Estimated by a model fitted to DFT

compound & symmetry & case & method & result \\
\hline
TiO2 & P42/mnm & Ga migration by the interstitial mechanism, rutile, charge +1 & ML-HSE06 & migration barrier 0.92 eV \\
SiC & - & -2 state of vacancy-mediated Sn_C (V_C partner), 4H & ML-predicted HSE06 & long-range migration barrier 4.6 eV \\